Estimates, from a fitted model

For each compound: ML-estimated total thermal conductivity [W/(m K)]; ML-estimated average atomic volume [Å³/atom]; ML-estimated formation enthalpy [eV/atom]; ML-estimated temperature of fusion [kelvin]; ML-estimated hardness [GPa]
barium hafnium sulfide (Ba3Hf2S7): 0.96 26.3 -2.1 1841 3.0
Hf0.75Zr0.37Ir0.98Sb0.9: 5.2 20.1 -1.0 2172 7.9
beryllium tin arsenide (BeSnAs2): 11.1 21.8 -0.19 1218 6.0
WTiO4: 3.93 10.82 -2.6 1927 12
Bi2Se0.2S2.8 (No. 62): 0.73 25.2 -0.31 1017 1.2
calcium strontium fluoride (Ca0.28Sr0.72F2): 3.66 15.38 -4.2 1593 1.7
Ge0.8Sn0.2: 7.9 24.6 0.02 814 5.1
erbium tin germanide (ErSn1.59Ge0.41): 18.2 24.4 -0.64 1345 2.3
Ca4Zr3S10: 1.74 22.6 -2.1 1661 3.0
NiBiSeO: 2.88 17.10 -0.72 1123 2.3
lanthanum yttrium cobalt oxide (La0.6Y2.4Co5O12) (No. 230): 5.3 11.00 -2.3 1916 15
tungsten molybdenum selenide (W0.25Mo0.75Se2): 24.2 20.1 -0.75 1491 3.9
cerium lutetium zirconium oxide (Ce2Lu2ZrO8): 2.18 14.10 -3.9 2521 10
hafnium niobium nitride (Hf0.95Nb0.05N0.97): 43.4 11.53 -1.9 3503 25
Ce3Re3N10: 7.3 12.23 -1.0 1971 14
cesium palladium chloride (Cs4PdCl6): 0.55 35.2 -1.8 753 0.77
rubidium silver tantalum sulfide (Rb3Ag3Ta2S8): 0.71 27.5 -1.0 1054 1.3
cesium silver selenide (CsAg7Se4): 0.208 23.5 -0.33 1098 0.57
Rb4SnCl6: 0.462 33.4 -1.9 748 0.51
Sn2As: 19.4 25.3 -0.10 645 1.7
cesium rubidium chloride (Cs0.2Rb0.8Cl): 1.19 36.3 -2.2 933 0.15
Ba2Zn3CoAs4: 1.40 22.6 -0.72 1486 3.4
lead tin sulfide (Pb0.53Sn0.47S) (No. 62): 0.57 25.2 -0.53 1085 0.59
cadmium phosphide (CdP): 2.34 21.5 -0.17 1019 2.9
Mg2Ge0.76Si0.24: 3.89 21.6 -0.34 1347 5.3
Zn7SiAs6: 2.18 20.1 -0.28 1277 4.3
SbNiRh: 24.3 14.90 -0.39 1414 2.6
Sc0.97Yb0.03BO3: 19.1 10.14 -3.4 1934 7.7
tantalum palladium oxide (Ta2PdO6): 7.0 11.83 -2.5 1983 10
gallium cobalt phosphide (GaCo4P12) (No. 204): 10.5 13.98 -0.46 1433 14
Ca2Cd2Ge2MgP6: 1.96 22.0 -0.57 1238 5.1